Estimates, from a fitted model

Columns: ML-estimated fundamental band gap [electronvolts]; ML-estimated incompressibility [gigapascals]
ZnB6Pb10O18F4: 3.63 55
Al2GeLa6O14: 5.48 126
Cs0.4K1.6PtI6: 1.33 14.0
LiAl0.2Rh0.8O2: 2.00 138
AgSb5H2S: 1.01 30.3
CsLaTe2: 2.63 25.1
Fe0.17Zr0.95Hf0.05Se2: 0.40 51
Hg0.5Ba0.5Te: 1.08 30.2